# Estimates from a network trained on simulations for materials that may not exist

ML-r2SCAN predicts that CrMn6Al5 [Cmmm] has a formation energy per atom of -0.24 eV atom⁻¹.